Estimates, from a fitted model

compound | ML-estimated band gap [electron-volts]
Cd0.967Ga0.0176Al0.0044Cr2Se4 is 1.25
Ag4CuS3 is 1.34
BaNa0.29Li0.71GaSe3 is 2.70
HgLi2SiSe4 is 2.16
ZrSrSiO5 is 5.73
PbCs2Cl4 is 3.71
Mn0.56Zn0.44SiN2 is 3.73
HfS1.9Te0.1 is 1.47
Y4C1.8Ge0.2N4F5 is 4.07
SrEr2S4 is 2.98
Ho6Pr2As2Se3S12 is 1.76
ZnHoLiTe3 (Cmcm, no. 63) is 1.51
Ag2MnBa2Se2O2 is 1.28
Si3Bi2.88Y0.12O10.5 is 4.11
Cd0.07In0.89Te0.11Sb0.93 is 0.36
Ba0.8Sr0.2ClF (P4/nmm, no. 129) is 7.73
CuSrTbS3 is 2.43
InHoTe3 (Cmcm, no. 63) is 0.93
Lu0.9Er0.1VO4 is 3.73
BaAl2Tl4HgSe7 is 1.80
Te0.9O0.1Br2 is 1.90
F (fluorine) is 6.13
Lu0.73Tm0.27VO4 is 3.66
Ag3S0.4Se0.6Cl is 1.13